ML estimates (not simulated directly).

| Crystal | Method | Electron Schottky barrier [eV] |
|---|---|---|
| Be(0001) on Ga2O3(010) (β-gallia structure) | ML-r²SCAN+rVV10 with HSE06 band edges | 0.49 |
| Bi (0001)/wurtzite-structured ZnO (11−20) interface | ML-r²SCAN+rVV10 with HSE06 band edges | 0.29 |
| W (110)/rock salt-structured NaCl (110) interface | ML-r²SCAN+rVV10 with HSE06 band edges | 2.11 |
| Ga (010)/Ti-ended orthorhombic perovskite-structured CaTiO3 (010) interface | ML-r²SCAN+rVV10 with HSE06 band edges | 0.35 |
| Al3Sc (111)/zircon-structured YPO4 (100) interface | ML-r²SCAN+rVV10 with HSE06 band edges | 3.04 |
| Bi(0001) on LaScO3(010) (orthorhombic perovskite structure) | ML-r²SCAN+rVV10 with HSE06 band edges | 2.87 |
| Ir(111) on MgCO3(10−14) (calcite structure) | ML-r²SCAN+rVV10 with HSE06 band edges | 3.35 |
| CoAl (110)/Hf-ended orthorhombic perovskite-structured SrHfO3 (101) interface | ML-r²SCAN+rVV10 with HSE06 band edges | 2.63 |
| Co (0001)/orthorhombic perovskite-structured CaSnO3 (001) interface | ML-r²SCAN+rVV10 with HSE06 band edges | 0.61 |
| Sb (0001)/orthorhombic perovskite-structured LaInO3 (001) interface | ML-r²SCAN+rVV10 with HSE06 band edges | 1.69 |
| Cd (0001)/GeO2 (100) (rutile type) interface | ML-r²SCAN+rVV10 with HSE06 band edges | -0.32 |
| TiN (001)/scheelite-structured CaWO4 (112) interface | ML-r²SCAN+rVV10 with HSE06 band edges | 0.61 |
| Cu (001)/matlockite-structured LaOCl (001) interface | ML-r²SCAN+rVV10 with HSE06 band edges | 1.57 |
| NiAl (110)/Sn-ended orthorhombic perovskite-structured SrSnO3 (010) interface | ML-r²SCAN+rVV10 with HSE06 band edges | 0.58 |
| Cu(001) on TiO2(001) (brookite structure) | ML-r²SCAN+rVV10 with HSE06 band edges | 0.51 |
| Ir (001)/X1 oxyorthosilicate-structured La2SiO5 (100) interface | ML-r²SCAN+rVV10 with HSE06 band edges | 3.29 |
| CoAl (110)/ilmenite-structured ZnTiO3 (10−14) interface | ML-r²SCAN+rVV10 with HSE06 band edges | 1.24 |
| Sb (0001)/matlockite-structured LaOBr (001) interface | ML-r²SCAN+rVV10 with HSE06 band edges | 1.75 |
| Rh (111)/orthorhombic perovskite-structured CaTiO3 (100) interface | ML-r²SCAN+rVV10 with HSE06 band edges | 0.44 |
| Al3Sc(111) on TiO2(001) (brookite structure) | ML-r²SCAN+rVV10 with HSE06 band edges | 0.27 |
| Pd (001)/zircon-structured HfSiO4 (101) interface | ML-r²SCAN+rVV10 with HSE06 band edges | 4.31 |
| Ti (0001)/rock salt-structured LiCl (001) interface | ML-r²SCAN+rVV10 with HSE06 band edges | 2.53 |
| CuAu (101)/Ga2O3 (11−20) (corundum type) interface | ML-r²SCAN+rVV10 with HSE06 band edges | 0.86 |
| Sb (0001)/BaO-ended cubic perovskite-structured BaSnO3 (001) interface | ML-r²SCAN+rVV10 with HSE06 band edges | 0.62 |